compound & space group & functional & result \\
\hline
Ba3Mg7Cu2 & Fm-3m & ML-r²SCAN & mean atomic volume 29.9 Å3/atom \\
Fe1 H8 Mg2 Sr1 & P$\bar{3}$m1 & ML-HSE & Δn 0.030 \\
LaCu5Al7 & Imm2 & ML-r²SCAN & unscreened intraband plasma energy 4.82 eV \\
Al1 Bi1 La4 O6 & C2 & ML-r2SCAN shifted to the HSE06 gap & refractive index n (λ → ∞) 2.63 \\